formula	symmetry	case	method	result
Zn4Te3S	R3m	temperature: 300	ML-r²SCAN	mean lattice thermal conductivity with one isotope of each element at 300 K by the Boltzmann equation in r2SCAN 8.8 W/(m K)
PtV2O6	P31m	at 300 K	ML-r²SCAN	isotopically pure lattice thermal conductivity 7.1 W/(m K)
Ba2Li3Y2HfTlS9	P-1	-	ML-r2SCAN+rVV10	mean lattice thermal conductivity with one isotope of each element at 300 K by the Boltzmann equation in r2SCAN 1.13 W/(m K)
In2SiO5	Cmmm	at 300 K	ML-r²SCAN	isotopically pure lattice thermal conductivity 9.4 W/(m K)
LiZrIrSn	P-3m1	temperature: 300	ML-r²SCAN	mean lattice thermal conductivity with one isotope of each element at 300 K by the Boltzmann equation in r2SCAN 6.5 W/(m K)
C4HClN2S2	P-1	temperature: 300	ML-r2SCAN+rVV10	mean lattice thermal conductivity with one isotope of each element at 300 K by the Boltzmann equation in r2SCAN 1.82 W/(m K)
Ni2InSbO6	R3	at 300 K	ML-r2SCAN+U	isotopically pure lattice thermal conductivity 13.5 W/(m K)
Mo3WSe2S6	Cc	at 300 K	ML-r2SCAN+rVV10	isotopically pure lattice thermal conductivity 62 W/(m K)
Pb2B2S5	P41212	temperature: 300	ML-r²SCAN	mean lattice thermal conductivity with one isotope of each element at 300 K by the Boltzmann equation in r2SCAN 0.77 W/(m K)
Ta2RuGeSn2	I-42d	at 300 K	ML-r²SCAN	isotopically pure lattice thermal conductivity 11.5 W/(m K)
K3Rb3Nb2Te2S6	P2/c	temperature: 300	ML-r2SCAN+rVV10	mean lattice thermal conductivity with one isotope of each element at 300 K by the Boltzmann equation in r2SCAN 0.324 W/(m K)
BaTiSi3O9	P-6c2	-	ML-r²SCAN	mean lattice thermal conductivity with one isotope of each element at 300 K by the Boltzmann equation in r2SCAN 3.12 W/(m K)
Ta2Pd3Se8	Pbam	-	ML-r²SCAN	mean lattice thermal conductivity with one isotope of each element at 300 K by the Boltzmann equation in r2SCAN 8.0 W/(m K)
LaCoB3O7	Cmme	at 300 K	ML-r2SCAN+U	isotopically pure lattice thermal conductivity 10.1 W/(m K)
TlMg3AlO6	R3m	-	ML-r²SCAN	mean lattice thermal conductivity with one isotope of each element at 300 K by the Boltzmann equation in r2SCAN 18.4 W/(m K)
Cs6Th3As4P2O24	I41/amd	-	ML-r²SCAN	mean lattice thermal conductivity with one isotope of each element at 300 K by the Boltzmann equation in r2SCAN 0.89 W/(m K)